Estimates, from a fitted model

For each compound: ML-estimated electron effective mass [m₀]; ML-estimated enthalpy of formation [eV per atom]; ML-estimated modulus of compression [GPa]
Sc₂HgSe₄ (scandium mercury selenide): 0.163, -1.41, 69
BaHg₂P₂ (barium mercury phosphide): 0.229, -0.55, 41
HfBiSeCl5: 1.07, -1.46, 20
trimercury dinitride: 0.181, 0.44, 59
KCo₂Br₅ (potassium cobalt bromide): 13.0, -1.03, 14
KGa3S5: 0.51, -1.10, 27
Cs₃ScSeS₃: 1.11, -1.56, 19
RbLu(SeO₃)₂ (P6₃mc, no. 186): 1.72, -1.97, 32
Y₄Ir₄PbO₁₅ (yttrium iridium lead oxide): 3.19, -2.23, 190
Ca₀.₉₅Sn₀.₀₅S (calcium tin sulfide): 0.472, -2.37, 63
Sr₄SmCd₂As₅ (strontium samarium cadmium arsenide): 0.201, -1.13, 49
SnGeSe₃: 0.58, -0.38, 21